Machine-learning estimates for possibly hypothetical materials (not simulated directly)

1. glassy Ge–As–Sb–Se (12 at.% Ge, 37 at.% As, 10 at.% Sb and 41 at.% Se): ML-r2SCAN meta-GGA (remark: a learned potential made the glass) static relative permittivity ε_r 14
2. monolayer PtSe2 on Rh(111): ML-r2SCAN+rVV10 rigid work of separation 1.8 J m⁻²
3. AcSi2 (P6/mmm): ML-DFT (PBEsol) elastic shear modulus 27 GPa
4. Cu7Ni2O16Tc2Tl (C2/m): ML-r2SCAN+U elastic shear modulus 43 GPa
5. amorphous Sb40Si16Se44: ML-r2SCAN+D3 (remark: a learned potential made the glass) E_form -0.2 eV/atom
6. C2CeTi (R-3m): ML-r2SCAN meta-GGA E_form -0.5 eV/atom
7. Ba3Tl2As10O30 (P-1): ML-r2SCAN0 (remark: without LO-TO splitting) highest phonon wavenumber at q = 0 (without LO–TO splitting) 989 cm⁻¹
8. Ga6Mg10Sb (P-31m): ML-r2SCAN meta-GGA E_form -0.1 eV/atom
9. Ag2MgS4Sn (Pc), Sn_Ag, optimal growth conditions for forming the defect: ML-r2SCAN+rVV10 with HSE06 band edges (remark: further charges may be stable) midgap formation energy 1.2 eV
10. C24H20CdN10O6 (P-1): ML-r2SCAN+rVV10 electron effective mass m* 11 m_e
11. glassy LaZrSiYOx (La:Zr:Si:Y = 63:26:6:5): ML-r2SCAN+rVV10 (remark: a learned potential made the glass) dens. 5.8 g/cm3
12. AgTi2 (I4/mmm), (1 0 7) surface: ML-r2SCAN meta-GGA γ_surf 1.9 J m⁻²